the La14In2Ag7Ge21PdAu28(11-23) surface [R-3m, No. 166] was studied in an ML model of the study of adsorption in HSE06 (starting from r2SCAN's structures), where its E_ads(H) from HSE06 equals -0.3 eV.
Within ML-RPBE, the Cr2AlSi(10-10) surface [P6_3/mmc, No. 194] is found to have an energy of nitrogen adsorption with the revised Perdew–Burke–Ernzerhof (RPBE) functional of -0.8 eV.
the AgGaPt(001) surface [Amm2, No. 38] was studied in ML-RPBE, where its adsorption energy of OH calculated with the RPBE functional equals 0.4 eV.
Within ML-RPBE, the HfMoO2(001) surface [C2/m, No. 12] is found to have an energy of nitrogen adsorption with the revised Perdew–Burke–Ernzerhof (RPBE) functional of -0.4 eV.
Within ML-r2SCAN, the W3Rh(010) surface [Pmmn, No. 59] is found to have a NH3 adsorption energy (r2SCAN) of -1.1 eV.
the HfCo12Al3(100) surface [Fm-3m, No. 225] was studied in an ML model of the study of adsorption in HSE06 (starting from r2SCAN's structures), where its E_ads(H) from HSE06 equals -0.8 eV.
the Sc3Ru2Zn(21-30) surface [P-3m1, No. 164] was studied in ML-RPBE, where its adsorption energy of CO calculated with the RPBE functional equals -2.3 eV.
the B3GaN4(10-1) surface [Cm, No. 8] was studied in ML-RPBE, where its energy of nitrogen adsorption with the revised Perdew–Burke–Ernzerhof (RPBE) functional equals 2.1 eV.
the CdBiAs(11-20) surface [R3m, No. 160] was studied in an ML model of the study of adsorption in HSE06 (starting from r2SCAN's structures), where its E_ads(H) from HSE06 equals 0.2 eV.
the GaN(0001) surface [P-62m, No. 189] was studied in ML-RPBE, where its energy of oxygen adsorption with the revised Perdew–Burke–Ernzerhof (RPBE) functional equals 1.7 eV.
Within ML-RPBE, the P5N5Br10(011) surface [P-1, No. 2] is found to have an energy of oxygen adsorption with the revised Perdew–Burke–Ernzerhof (RPBE) functional of 2.4 eV.
the CaFeN3(011) surface [Pmma, No. 51] was studied in an ML model of the study of adsorption in HSE06+D4 (starting from r2SCAN+rVV10's structures), where its O adsorption energy (HSE06+D4) equals 0.4 eV.
the Sc4CoRh2(10-14) surface [R-3m, No. 166] was studied in ML-RPBE, where its energy of hydrogen adsorption with the revised Perdew–Burke–Ernzerhof (RPBE) functional equals -0.7 eV.
the Mo8Si15(010) surface [C2/m, No. 12] was studied in ML-RPBE, where its energy of nitrogen adsorption with the revised Perdew–Burke–Ernzerhof (RPBE) functional equals -0.7 eV.
Within ML-RPBE, the SrCa2InPt2(112) surface [I4/mmm, No. 139] is found to have an energy of hydrogen adsorption with the revised Perdew–Burke–Ernzerhof (RPBE) functional of -0.4 eV.
the MoNiGa(001) surface [Imma, No. 74] was studied in an ML model of the study of adsorption in HSE06+D4 (starting from r2SCAN's structures), where its O adsorption energy (HSE06+D4) equals -0.9 eV.
the BaRhCuZn(11-23) surface [R3m, No. 160] was studied in ML-RPBE, where its energy of hydrogen adsorption with the revised Perdew–Burke–Ernzerhof (RPBE) functional equals -0.4 eV.
the Sc8O2N(10-13) surface [P-3m1, No. 164] was studied in an ML model of the study of adsorption in HSE06+D4 (starting from r2SCAN's structures), where its H adsorption energy (HSE06+D4) equals -1.5 eV.
The (0001) surface of Nb10Ge6Os [P-31m] was studied in ML-RPBE, where its energy of oxygen adsorption with the revised Perdew–Burke–Ernzerhof (RPBE) functional equals -1.7 eV.
The (102) surface of KNaCu2TeS [Pmmn] was studied in an ML model of the study of adsorption in HSE06+D4 (starting from r2SCAN's structures), where its S adsorption energy (HSE06+D4) equals -0.2 eV.
the Pt2ZnCo(012) surface [P2_1, No. 4] was studied in ML-RPBE, where its energy of nitrogen adsorption with the revised Perdew–Burke–Ernzerhof (RPBE) functional equals 0.6 eV.
The (100) surface of RhSbP [P213] was studied in ML-RPBE, where its energy of hydrogen adsorption with the revised Perdew–Burke–Ernzerhof (RPBE) functional equals -0.1 eV.
Within an ML model of the study of adsorption in HSE06 (starting from r2SCAN's structures), the NiSi2(110) surface [I4/mmm, No. 139] is found to have an E_ads(N) from HSE06 of -0.1 eV.
Within ML-r2SCAN, the NbVZnIn5(110) surface [P4/mbm, No. 127] is found to have a DFT-r2SCAN adsorption energy of atomic hydrogen of -0.6 eV.